Values estimated by a neural network for materials that may not exist.

Crystal & Symmetry & System & Functional & Remark & Result \\
\hline
Sc3B4 & P1 & - & ML-r²SCAN & - & plasma energy ħω_p 2.58 eV \\
monolayer BiOI on VN(100) & - & - & ML-r²SCAN+rVV10 with HSE06 band edges & this method failed a lab check & electron injection barrier -0.51 eV \\
amorphous TiS (atomic ratio Ti:S = 7:93) & - & - & ML-r²SCAN & a learned potential made the glass & ε$_{s}$ 5.81 \\
amorphous Ti35Ba34Nb19Si12 oxide & - & - & ML-r²SCAN with HSE06's shift & a learned potential made the glass; this method failed a lab check & estimated E$_{g}$ (Tauc) 4.53 eV \\
amorphous Si–Al–La–O–N (17.7 at.% Si, 15.4 at.% Al, 6.3 at.% La, 46.1 at.% O and 14.6 at.% N) & - & - & ML-r²SCAN+rVV10 & a learned potential made the glass & density 3.58 g/cm3 \\
Cs$_{3}$S$_{6}$ScY$_{2}$ & C2/m, #12 & - & ML-r²SCAN & - & high-frequency dielectric constant ε$_{∞}$ (r2SCAN) 4.80 \\
Al$_{5}$AsC$_{3}$ & P2$_{1}$, #4 & - & ML-HSE06 & - & optical permittivity ε$_{opt}$ 8.2 \\
SrZr0.25Hf0.75O3/Sr0.5Pb0.5ZrO3 on SrTiO3(001) & - & - & an ML model of a dielectric-dependent hybrid with spin–orbit coupling & this method failed a lab check & barrier height for electrons going from SrZr$_{0.25}$Hf$_{0.75}$O$_{3}$ to Sr$_{0.5}$Pb$_{0.5}$ZrO$_{3}$ -0.82 eV \\
Fe$_{26}$Ge$_{5}$ScTm & I4/mmm, #139 & - & ML-r²SCAN & - & plasma energy ħω_p 3.14 eV \\
Co$_{2}$RhSnY$_{3}$Zn$_{2}$ & Amm2, #38 & - & ML-r²SCAN & - & estimated bandgap energy 0.00 eV \\
Rb$_{2}$HgO$_{2}$(110) (I4/mmm)/Ca$_{2}$Ge(001) (Pnma) heterojunction & - & - & ML-r²SCAN+rVV10 with HSE06 band edges & - & barrier height for holes going from Rb$_{2}$HgO$_{2}$ to Ca$_{2}$Ge -3.18 eV \\
K5OIBr2 & Immm & Mo on I's site & ML-r²SCAN+rVV10 with HSE06 band edges & further charges may be stable & trap level E$_{t}$ − E$_{v}$ (0/-) 2.26 eV \\
CsW(O2)F5 & C2 & - & ML-r²SCAN+rVV10 & - & m$_{e}$* 28 m_0 \\
Ti(0001) on YF3(010) (β-YF3 structure) & - & - & ML-r²SCAN+rVV10 with HSE06 band edges & - & electron injection barrier 3.08 eV \\
Aurivillius-phase strontium bismuth niobate & Cmc2$_{1}$, #36 & F substituting for O, Δμ at the growth limit of lowest defect ΔH$_{f}$ & ML-r²SCAN with HSE06 band edges & further charges may be stable & defect formation energy E^f for a mid-gap Fermi level -0.66 eV \\
Ca0.5Pb0.5Zr0.5Hf0.5O3/SrHfO3 on BaHf0.5Ti0.5O3(001) & - & - & an ML model of a dielectric-dependent hybrid with spin–orbit coupling & this method failed a lab check & barrier height for electrons going from Ca$_{0.5}$Pb$_{0.5}$Zr$_{0.5}$Hf$_{0.5}$O$_{3}$ to SrHfO$_{3}$ 0.46 eV \\
Hf$_{2}$Ni$_{8}$Zn$_{3}$Zr$_{4}$ & C2/m, #12 & - & ML-r²SCAN & - & plasma energy ħω_p 2.98 eV \\
amorphous Zn54Sn32Ga14 oxide & - & - & ML-r²SCAN+rVV10 & a learned potential made the glass & density 6.00 g/cm3 \\
Au$_{5}$In$_{4}$Sb$_{6}$Sn$_{10}$ & Pbam, #55 & (110) surface & ML-r²SCAN & - & vacuum work function 4.40 eV \\
Co4 Nd1 Ni1(0001) surface & R$\bar{3}$ & - & ML-r²SCAN+rVV10 & - & vacuum work function 2.93 eV \\
crystalline W$_{3}$HfN$_{4}$/a-SiO$_{2}$ interface & - & - & ML-r²SCAN & a learned potential made the glass; this method failed a lab check & WF_eff 4.60 eV \\
Co$_{2}$Ir$_{6}$Ni$_{9}$Ti$_{3}$ & I422, #97 & - & ML-r²SCAN & - & plasma energy ħω_p 2.80 eV \\
AlPSi$_{2}$ & Pna2$_{1}$, #33 & (120) surface & ML-r²SCAN & - & ionisation energy 5.15 eV \\
NbIr(101) (P4/mmm) grown on BaSnO$_{3}$(100) (Pm$\bar{3}$m) & - & - & ML-r²SCAN+rVV10 & this method failed a lab check & ideal work of separation (W$_{sep}$) 3.06 J/m² \\